Estimated by a model fitted to DFT

La(111) on top of C-terminated WC(0001)
functional: ML-r²SCAN+rVV10
remark: this method has passed no lab check, and failed one on pairs that react
interfacial cleavage energy: 5.26 J/m^2

cubic LaNi2(110) on top of fcc Cu(100)
functional: ML-r²SCAN+rVV10
work of separation (WoS): 3.17 J/m^2

orthorhombic CuTe(001) on top of antiperovskite Ti3AlN(110)
functional: ML-r²SCAN+rVV10
work of separation (WoS): 2.3 J/m^2

cubic LaSn3(110) on top of tetragonal CuInSe2(110)
functional: ML-r²SCAN+rVV10
remark: this method failed a lab check: work of separation
work of separation (WoS): 1 J/m^2

P-421c Pd4S(001) on Pm-3m TbZn(110)
functional: ML-r²SCAN+rVV10
work of separation (WoS): 3.78 J/m^2

P63/mcm Hf5Si3(10-10) on F-43m GaP(110)
functional: ML-r²SCAN+rVV10
remark: this method failed a lab check: work of separation
work of separation (WoS): 2.71 J/m^2

P21/m PbTi3O7(001) on P63/mmc InGaO3(0001)
functional: ML-r²SCAN+rVV10
work of separation (WoS): 1.09 J/m^2

trigonal Ta2C(01-11) on top of cubic AlP(110)
functional: ML-r²SCAN+rVV10
remark: this method failed a lab check: work of separation
work of separation (WoS): 2.25 J/m^2

cubic Na2S(111) on top of trigonal MgBr2(0001)
functional: ML-r²SCAN+rVV10
work of separation (WoS): 0.19 J/m^2

C15 LuIr2(100) on top of rutile IrO2(100)
functional: ML-r²SCAN+rVV10
work of separation (WoS): 4.51 J/m^2

tetragonal Sn(110) on top of hexagonal PtSb(10-10)
functional: ML-r²SCAN+rVV10
work of separation (WoS): 1.17 J/m^2

C49 ZrSi2(001) on top of zinc-blende ZnTe(110)
functional: ML-r²SCAN+rVV10
remark: this method failed a lab check: work of separation
work of separation (WoS): 0.75 J/m^2

Cmcm Y3Ge4(001) on Cmc21 ZrGeTe4(010)
functional: ML-r²SCAN+rVV10
remark: this method failed a lab check: work of separation
work of separation (WoS): 1.07 J/m^2

Ga(010) on top of Li2CO3(001)
functional: ML-r²SCAN+rVV10
remark: this method failed a lab check: a work of adhesion's change between two substrates
interfacial cleavage energy: 0.28 J/m^2

Im-3m Li(111) on P63/mmc MoS2(0001)
functional: ML-r²SCAN+rVV10
remark: this method failed a lab check: work of separation
work of separation (WoS): 1.23 J/m^2

I4/mmm WSi2(110) on P-3m1 Ni2In3(10-10)
functional: ML-r²SCAN+rVV10
work of separation (WoS): 2.77 J/m^2

trigonal MgCl2(0001) on top of 4H SiC(0001)B
functional: ML-r²SCAN+rVV10
work of separation (WoS): 0.33 J/m^2

C15 YPt2(110) on top of TaN(10-10) [P-62m]
functional: ML-r²SCAN+rVV10
work of separation (WoS): 3.6 J/m^2

P63/mmc Ti3Al(10-10) on Pnma PtGe(001)
functional: ML-r²SCAN+rVV10
work of separation (WoS): 3.58 J/m^2

P-3m1 NiTe2(0001) on C2/m CuAl(001)
functional: ML-r²SCAN+rVV10
work of separation (WoS): 1.38 J/m^2

P6/mmm YSi2(10-11) on Pm-3m NbO(100)
functional: ML-r²SCAN+rVV10
work of separation (WoS): 2.56 J/m^2

cubic Ir(100) on top of cubic CoSi(100)
functional: ML-r²SCAN+rVV10
work of separation (WoS): 4.9 J/m^2

tetragonal Nb5Se4(110) on top of orthorhombic LiB3O5(100)
functional: ML-r²SCAN+rVV10
remark: this method failed a lab check: work of separation
work of separation (WoS): 0.84 J/m^2

SiO2(100) [P41212] on top of Ruddlesden-Popper Ba2ZrS4(001)
functional: ML-r²SCAN+rVV10
work of separation (WoS): 1.93 J/m^2